Properties predicted by machine learning for materials that may not exist.

With ML-hybrid DFT (HSE06), we obtain for Fe3Co4Pt2Rh2 (space group C2/m) an estimated VBM–CBM gap of 0.00 eV.